Estimates for ideal, clean interfaces

R-3m SrSn2As2(0001) on P63/mmc SrAgP(10-12) by ML-predicted r²SCAN+rVV10 (remark: this method failed a lab check: work of separation) => work of separation W$_{sep}$ 0.73 J m⁻²
Pnma BaCeO3(010) on Fm-3m NaCl(100) by ML-predicted r²SCAN+rVV10 => work of separation W$_{sep}$ 0.49 J m⁻²
film of Bi$_{2}$Ir$_{2}$O$_{7}$(100) on TiS$_{3}$(001) by ML-predicted r²SCAN+rVV10 (remark: this method failed a lab check: work of separation) => work of separation W$_{sep}$ 0.63 J m⁻²
film of FePt(001) on SrSe(100) by ML-predicted r²SCAN+rVV10 (remark: this method failed a lab check: work of separation) => work of separation W$_{sep}$ 1.24 J m⁻²